Rough figures, taken from calculations and perturbed at random

HfO2 (space group Pca21), Sr on Hf's site next to Y on Hf's site / approximate HSE / transition level above valence band (-1/-3): 1.32 eV
wurtzite ZnO (space group P63mc), F on O's site next to interstitial H / approximate HSE (remark: F_O–H_i(+2) is lower with its parts further apart) / transition level above valence band (+2/0): 2.36 eV